Rough figures, taken from calculations and perturbed at random

{"compound": "4H-silicon carbide", "system": "complex of silicon-site beryllium and interstitial oxygen", "method": "approximate HSE06", "remark": "Be_Si–O_i can rearrange into a lower defect; at or just beyond a band edge in HSE06", "transition level ε(+/0) measured from the VBM [eV]": 0.04}